These calculated values have been blurred a little, so none is exact.

This section concerns an interfacial In_Ge or In_Si defect in the Si0.5Ge0.5/Si(111) heterostructure (impurity sheet density 1.95×10¹⁴ cm⁻²) (remark: the alloy is an ordered stand-in), whose segregation energy from bulk Si0.5Ge0.5 in approximate r2SCAN meta-GGA is about 0.03 eV.
Question: For Na as an interstitial at the interface of GaAs on Ge(110) (1.46×10¹⁴ per cm²), what is the ΔE_seg (bulk Ge → interface) in approximate HSE06 hybrid DFT? Answer: about -0.17 eV.
With approximate HSE06 hybrid DFT, the segregation energy from bulk GaN for the Ge-on-Al or Ge-on-Ga substitutional defect at the interface of Al0.25Ga0.75N on (0001) GaN (impurity sheet density 2.85×10¹⁴ cm⁻²) is -0.02 eV.
Applied to the Cu interstitial at the interface between the Ge layer and the underlying Si0.25Ge0.75(001) (impurity sheet density 0.79×10¹⁴ cm⁻²) (remark: another sort of site lies lower; the alloy is an ordered stand-in), approximate r2SCAN meta-GGA gives the segregation energy from bulk Si0.25Ge0.75 as 0.05 eV.
Our approximate HSE06 hybrid DFT estimate of the segregation energy from bulk GaAs for interstitial Na at the GaAs/Ge(110) interface (impurity sheet density 1.46×10¹⁴ cm⁻²) is about -0.17 eV.
With the approximate HSE06 hybrid DFT functional, the segregation energy from bulk In0.5Al0.5As for an interstitial copper atom at the interface of In0.5Al0.5As grown on (001)-oriented In0.5Ga0.5As (impurity sheet density 1.44×10¹⁴ cm⁻²) works out to 0.03 eV.
Note that the approximate r2SCAN meta-GGA segregation energy from bulk In0.25Ga0.75As for the Sc-on-Ga or Sc-on-In substitutional defect at the interface of In0.25Ga0.75As on (001) GaAs (impurity sheet density 1.56×10¹⁴ cm⁻²) is 0.0 eV.
